Estimated by a model fitted to DFT

Compound & Symmetry & System & Functional & Remark & Result \\
\hline
quartz (SiO$_2$) & P3$_2$21, trigonal & pair made of an O monovacancy and substitutional Ba on the Si site & ML-HSE06 & shallow levels aren't counted & transition level above valence band (+2/+1) 1.01 eV \\
zinc-blende Si$_{0.5}$Ge$_{0.5}$ & - & pair made of a Si monovacancy and substitutional vanadium on the Si site, an ordered alloy & ML-estimated HSE06 & - & binding energy (positive if they attract) (vanadium_Si(-1) + v_Si(-1) → vanadium_Si–v_Si(-2)) 0.35 eV \\